Surrogate-model predictions

estimated r2SCAN+rVV10 predicts that Tc(0001) [P6₃/mmc] on K₂Pt(111) [Fm-3m] (remark: this method failed a lab check: work of separation) has a work of separation of 0.71 J/m^2.

estimated r2SCAN+rVV10 predicts that Ru₅Si₃(100) [Pbam] on CuAu(110) [P4/mmm] has a work of separation of 3.21 J/m^2.

estimated r2SCAN+rVV10 gives SrTiN₂(001) [P4/nmm] on AgAuF₄(100) [I4/mcm] a work of separation of 1.64 J/m^2.

estimated r2SCAN+rVV10 predicts that C2/c BiO2(100) on Fm-3m Ba2MgWO6(111) has a work of separation of 1.52 J/m^2.